Approximate values from a learned model.

When Ge4InN (space group P2/m) is calculated with ML-r2SCAN meta-GGA, the product of resistivity and mean free path is 123 ×10⁻¹⁶ Ω m².
When LaY2Ge2Te (space group Pmmn) is calculated with ML-r2SCAN meta-GGA, the product of resistivity and mean free path is 29 ×10⁻¹⁶ Ω m².
When Cu₁₀In₅Ge₃As₂ (space group Fmm2) is calculated with ML-r2SCAN meta-GGA, the product of resistivity and mean free path is 16 ×10⁻¹⁶ Ω m².
We ran ML-r2SCAN meta-GGA on Rh₅Ag₂CuFe₄Zn₉Ca (space group I4/mmm) and found that its product of resistivity and mean free path is 19 ×10⁻¹⁶ Ω m².
When Zn₄RhAg₃La₂ (space group P4̄m2) is calculated with ML-r2SCAN meta-GGA, the product of resistivity and mean free path is 15 ×10⁻¹⁶ Ω m².
We ran ML-r²SCAN+rVV10 on AgSn3Te6 (space group R3) and found that its product of resistivity and mean free path is 41 ×10⁻¹⁶ Ω m².
When Pt₂CuSr₂ (space group Immm) is calculated with ML-r2SCAN meta-GGA, the product of resistivity and mean free path is 21 ×10⁻¹⁶ Ω m².
We ran ML-r2SCAN meta-GGA on Mg3Pt4Al2 (space group P-3m1) and found that its product of resistivity and mean free path is 12 ×10⁻¹⁶ Ω m².
We ran ML-r2SCAN meta-GGA on In₃Pt (space group Pm3̄m) and found that its product of resistivity and mean free path is 11 ×10⁻¹⁶ Ω m².
When GaAg₂Y₄ (space group R3̄m) is calculated with ML-r2SCAN meta-GGA, the product of resistivity and mean free path is 27 ×10⁻¹⁶ Ω m².
We ran ML-r²SCAN+rVV10 on InSn2Ge4Te8 (space group P-1) and found that its product of resistivity and mean free path is 55 ×10⁻¹⁶ Ω m².
When CrTa₂C₂ (space group P4₂/mmc) is calculated with ML-r2SCAN meta-GGA, the product of resistivity and mean free path is 21 ×10⁻¹⁶ Ω m².